Estimated by a model fitted to DFT

cubic ZnTe(100) on trigonal SrMg2N2(0001); surrogate r2SCAN+rVV10; work of separation: 0.9 J/m²
Cu3Au(111) in contact with matlockite-structured BiOCl(001); surrogate r2SCAN+rVV10 (remark: this method failed a lab check: a work of adhesion's change between two substrates); work of separation: 0.51 J/m²